Rough figures, taken from calculations and perturbed at random

h-BN in P6$_{3}$/mmc, #194, vacancy on the B sublattice complexed with C incorporated on the N sublattice (V$_{\mathrm{B}}$–C$_{\mathrm{N}}$) / approximate HSE06 hybrid DFT (remark: C_N–v_B(-3) may not be converged; C_N–v_B can rearrange into a lower defect; v_B can rearrange into a lower defect) / binding energy of the complex (C$_{\mathrm{N}}$[-] + V$_{\mathrm{B}}$[2-] -> (C$_{\mathrm{N}}$–V$_{\mathrm{B}}$)[3-], energy released on pairing) -0.64 eV
cubic diamond (C), substitutional Sn impurity complexed with a substitutional Be impurity (Sn$_{\mathrm{C}}$–Be$_{\mathrm{C}}$) / approximate HSE06 hybrid DFT / binding energy of the complex (neutral pair from neutral constituents, energy released on pairing) 6.3 eV
anatase TiO$_{2}$, N incorporated on the O sublattice complexed with N incorporated on the O sublattice (N$_{\mathrm{O}}$–N$_{\mathrm{O}}$) / approximate HSE06 hybrid DFT (remark: a level of N_O–N_O may be missing) / binding energy of the complex (N$_{\mathrm{O}}$[-] + N$_{\mathrm{O}}$[5+] -> (N$_{\mathrm{O}}$–N$_{\mathrm{O}}$)[4+], energy released on pairing) 4.3 eV
bixbyite Y$_{2}$O$_{3}$, Zr incorporated on the Y sublattice complexed with Ca incorporated on the Y sublattice (Zr$_{\mathrm{Y}}$–Ca$_{\mathrm{Y}}$) / approximate HSE06 hybrid DFT / binding energy of the complex (Ca$_{\mathrm{Y}}$[-] + Zr$_{\mathrm{Y}}$[0] -> (Ca$_{\mathrm{Y}}$–Zr$_{\mathrm{Y}}$)[-], energy released on pairing) 0 eV
rutile SnO2 in P42/mnm, interstitial H next to interstitial H / approximate HSE06 hybrid DFT / binding energy of the complex (H$_{\mathrm{i}}$[+] + H$_{\mathrm{i}}$[+] -> (H$_{\mathrm{i}}$–H$_{\mathrm{i}}$)[2+], energy released on pairing) -0.69 eV
ZnTe, vacancy on the Te sublattice complexed with P incorporated on the Te sublattice (V$_{\mathrm{Te}}$–P$_{\mathrm{Te}}$) / approximate HSE06 hybrid DFT (remark: the host may rearrange around P_Te–v_Te(-1); P_Te–v_Te can rearrange into a lower defect; v_Te can rearrange into a lower defect) / binding energy of the complex (P$_{\mathrm{Te}}$[-] + V$_{\mathrm{Te}}$[0] -> (P$_{\mathrm{Te}}$–V$_{\mathrm{Te}}$)[-], energy released on pairing) 0.05 eV
4H-SiC in P63mc, N on C's site next to P on Si's site / approximate HSE06 hybrid DFT / binding energy of the complex (E$_{F}$ at the CBM, energy released on pairing) 0.98 eV
Si, substitutional Al impurity complexed with a substitutional Al impurity (Al$_{\mathrm{Si}}$–Al$_{\mathrm{Si}}$) / approximate HSE06 hybrid DFT / binding energy of the complex (E$_{F}$ at the VBM, energy released on pairing) 0.74 eV